Machine-learned estimates follow: all values approximate what the named method would give, and none is a calculation or measurement. Some random noise has been added.

The ML-predicted r2SCAN+rVV10 separation energy per unit area (after relaxation, impurity kept on the side that minimizes the energy) for a film of CuAu(101) on rock salt-type LiF(001) with an amount of Cl equivalent to 0.83 ML at the interface (remark: this method failed a lab check: a work of adhesion's change between two substrates) is 0.3 J/m².
The ML-predicted HSE06 number for the interstitial binding energy (relative to the existing neutral cluster and a distant neutral interstitial, positive if bound) of an interstitial Sc atom held at the dopant-decorated vacancy Ga4V in Si (Fd-3m) is 2.3 eV.
When N occupying one O site next to the Na_i defect in TiO2 (P42/mnm) is treated with ML-predicted HSE06, the neutral-pair binding energy is about 2.3 eV.
According to ML-predicted HSE06, the pair binding energy for the 1NN complex of a single Zr atom replacing Si with a single S interstitial in α-quartz SiO2 (remark: all defects neutral) equals 0.91 eV.
With ML-predicted r2SCAN+rVV10, the work of separation (relaxed, with the impurity staying on whichever surface gives the lower energy) for an interface holding 1.0e15 Mn atoms per square centimetre between La(111) and B-ended Ta2B(001) (CuAl2 structure) (remark: this method has passed no lab check, and failed one on pairs that react) is about 3.8 J/m².
In the case of Na substituting for Ga immediately neighbouring Ca on the Ga sublattice in β-Ga2O3, the binding energy (neutral pair relative to its separate neutral parts, positive if bound) from ML-predicted HSE06 is about -0.61 eV.
Our ML-predicted HSE06 estimate of the neutral-interstitial binding energy for an interstitial Cu atom attached to the Te4V cluster in germanium is 1.1 eV.
